- triclinic Ca2Be12Zn3Bi2Te3Se17 (space group #1): ML-r2SCAN+rVV10 (remark: without LO-TO splitting) highest zone-center phonon 578 cm⁻¹
- hexagonal YRh6Sb4 (space group #187): ML-r²SCAN (remark: without LO-TO splitting) highest zone-center phonon 240 cm⁻¹
- rhombohedral GdBiTe3 (space group #160): ML-r2SCAN+rVV10 (remark: without LO-TO splitting) highest zone-center phonon 155 cm⁻¹
- cubic Li4Al3Si3O12Br (space group #218): ML-r²SCAN (remark: without LO-TO splitting) highest zone-center phonon 1058 cm⁻¹
- monoclinic Cu3(TeO3)2Cl2 (space group #12): ML-r2SCAN+rVV10 (remark: without LO-TO splitting) highest zone-center phonon 800 cm⁻¹
- Y2(CN2)3 (space group C2/m): ML-r²SCAN (remark: without LO-TO splitting) highest zone-center phonon 2106 cm⁻¹
- SiSnO3 (space group Pbam): ML-HSE (remark: without LO-TO splitting) highest zone-center phonon 1119 cm⁻¹
- SrY2S2F4 (space group P1): ML-r²SCAN (remark: without LO-TO splitting) highest zone-center phonon 431 cm⁻¹
- monoclinic Mg2InOsO6 (space group #14): ML-r²SCAN (remark: without LO-TO splitting) highest zone-center phonon 759 cm⁻¹
- orthorhombic LaCoB3O7 (space group #67): ML-r2SCAN+U (remark: without LO-TO splitting) highest zone-center phonon 1147 cm⁻¹
- triclinic MnLuNbO5 (space group #2): ML-r2SCAN+U (remark: without LO-TO splitting) highest zone-center phonon 851 cm⁻¹
- orthorhombic YV2O5 (space group #63): ML-r2SCAN+U (remark: without LO-TO splitting) highest zone-center phonon 759 cm⁻¹
- monoclinic Sr2CeThP4 (space group #7): ML-r2SCAN+rVV10 (remark: without LO-TO splitting) highest zone-center phonon 294 cm⁻¹
- orthorhombic Hf7Mg7SiS23 (space group #62): ML-HSE06+D3 (remark: without LO-TO splitting) highest zone-center phonon 496 cm⁻¹
- tetragonal Ag2TiSiO5 (space group #129): ML-r²SCAN (remark: without LO-TO splitting) highest zone-center phonon 986 cm⁻¹
- Ce3PuO8 (space group Cmmm): ML-r²SCAN (remark: without LO-TO splitting) highest zone-center phonon 595 cm⁻¹
- tetragonal LiLuCl4 (space group #88): ML-r2SCAN0 (remark: without LO-TO splitting) highest zone-center phonon 353 cm⁻¹
- BaPaNbO6 (space group P21/m): ML-r²SCAN (remark: without LO-TO splitting) highest zone-center phonon 818 cm⁻¹
- CoCu2Ge3WSe10 (space group P4mm): ML-r²SCAN (remark: without LO-TO splitting) highest zone-center phonon 307 cm⁻¹
- monoclinic TiSnTe6 (space group #12): ML-r2SCAN+rVV10 (remark: without LO-TO splitting) highest zone-center phonon 257 cm⁻¹
- LaGd4Y4InFe10O30 (space group C2): ML-r2SCAN+U (remark: without LO-TO splitting) highest zone-center phonon 676 cm⁻¹
- monoclinic NaCaPbGaSe4 (space group #15): ML-r²SCAN (remark: without LO-TO splitting) highest zone-center phonon 260 cm⁻¹
- orthorhombic Na5PSeS3F2 (space group #38): ML-r²SCAN (remark: without LO-TO splitting) highest zone-center phonon 645 cm⁻¹
- GeAs2O4 (space group P21/c): ML-r²SCAN (remark: without LO-TO splitting) highest zone-center phonon 820 cm⁻¹
- Sc9TaAg3Sb3Te22 (space group P-4m2): ML-r2SCAN+rVV10 (remark: without LO-TO splitting) highest zone-center phonon 247 cm⁻¹
- triclinic C18H16N4O2S (space group #1): ML-r2SCAN+rVV10 (remark: without LO-TO splitting) highest zone-center phonon 3268 cm⁻¹
- monoclinic Rb2SrBeH6 (space group #4): ML-r²SCAN (remark: without LO-TO splitting) highest zone-center phonon 1665 cm⁻¹
- tetragonal ordered Ba0.5Ca0.5CrO4 (space group #119): ML-r²SCAN (remark: without LO-TO splitting) highest zone-center phonon 963 cm⁻¹
- rhombohedral Mg2TaMoO6 (space group #146): ML-r2SCAN+U (remark: without LO-TO splitting) highest zone-center phonon 780 cm⁻¹
- triclinic Cs7Nb3Sn2O6F14 (space group #2): ML-r2SCAN+rVV10 (remark: without LO-TO splitting) highest zone-center phonon 916 cm⁻¹
- trigonal BaCa2As2 (space group #164): ML-r2SCAN+rVV10 (remark: without LO-TO splitting) highest zone-center phonon 209 cm⁻¹
- orthorhombic NiZr2O5 (space group #63): ML-HSE (remark: without LO-TO splitting) highest zone-center phonon 749 cm⁻¹